Estimates from a network trained on simulations for materials that may not exist (not simulated directly).

Within ML-r²SCAN+rVV10 with HSE06 band edges, Zn<sub>2</sub>PN<sub>3</sub>(100) (Cmc2<sub>1</sub>)/aluminum antimonide (110) (F-43m) is found to have a conduction offset (film less substrate) of 0.94 eV. Within ML-r²SCAN+rVV10, Ca24Ti3ZnN4 (P1) is found to have a resistivity times mean free path along worst axis of 78 ×10⁻¹⁶ Ω m². Within ML-r²SCAN+rVV10, trigonal Mg<sub>2</sub>Ga<sub>2</sub>S<sub>5</sub> (#164) (300 K) is found to have a heat capacity weighted anharmonic linewidth percent of frequency of 1.45. monoclinic ordered Hf<sub>0.25</sub>Zr<sub>0.75</sub>Ni<sub>2</sub>P<sub>2</sub> (#12) was studied in ML-r2SCAN meta-GGA, where its unscreened plasma energy of free electrons equals 2.48 eV. Within ML-r2SCAN meta-GGA, La7Rh4Cu (R-3m) is found to have a states at Fermi level of 0.64 per eV per atom. rhombohedral LiHf<sub>5</sub>ZnIr<sub>5</sub>Pd (#166) was studied in ML-r2SCAN meta-GGA, where its states at Fermi level equals 0.365 per eV per atom. Within ML-r2SCAN meta-GGA, Sc3Rh2Ga (P4/mmm) is found to have a resistivity times mean free path along best axis of 14.4 ×10⁻¹⁶ Ω m². the Ga<sub>0.5</sub>Al<sub>0.5</sub>Sb–In<sub>0.125</sub>Al<sub>0.125</sub>Ga<sub>0.75</sub>Sb heterointerface grown on GaSb(001) was studied in ML-HSE06+SOC, where its predicted second layer's gap equals 0.636 eV. monoclinic AmNbO<sub>4</sub> (#15) (300 K) was studied in ML-r2SCAN meta-GGA, where its lattice thermal conductivity in 100 nm grains equals 3.21 W/(m K). Within ML-r2SCAN meta-GGA, Ce6Ni13Cd4 (Im-3m) is found to have a density of 8.76 g/cm³. Within ML-r²SCAN+rVV10 shifted to the HSE06 gap, triclinic ZnScAlTe<sub>2</sub>S<sub>2</sub> (#1) is found to have an onset of direct absorption at 1 per μm of 2.45 eV. Within ML-r2SCAN meta-GGA, monoclinic Hf<sub>3</sub>Pt<sub>5</sub> (#12) is found to have a unscreened plasma energy of free electrons of 3.34 eV.